Mo9S2 (I4/mmm) / ML-r2SCAN+rVV10 / states at the Fermi level 0.637 per eV per atom
LiMoRh2 (P4/mmm) / ML-DFT-r2SCAN / states at the Fermi level 0.690 per eV per atom
Er4GeSiSn (I-42d) / ML-DFT-r2SCAN / states at the Fermi level 0.109 per eV per atom
BCo3 (Pnma) / ML-DFT-r2SCAN / states at the Fermi level 0.76 per eV per atom